Approximate values: calculated results with some random noise added.

For crystalline Mo3Ta on amorphous Al2O3 with 4.5 O/nm² between them (remark: a learned potential made the glass), we find the approximate r2SCAN ideal work of separation with unrelaxed surfaces to be 1.75 J m⁻².
In approximate r2SCAN+rVV10, the work of separation without relaxation associated with ML MoS2 on a Pd (100) electrode is 1.27 J m⁻².
What does approximate r2SCAN give for the ideal work of separation with unrelaxed surfaces of the crystalline W3Zr/HfO2 interface, with 2 interfacial O atoms per nm² (remark: a learned potential made the glass)? 3.78 J m⁻².
The approximate r2SCAN ideal work of separation with unrelaxed surfaces for the AlPt/Al2O3 interface (remark: a learned potential made the glass) is about 2.0 J m⁻².
The approximate r2SCAN+rVV10 data give the work of separation without relaxation for ML ZrNCl on a 1T-TaSe2 electrode as 0.30 J m⁻².
